Li11GeAs5 (Cm) / ML-r2SCAN / predicted bandgap 0.2 eV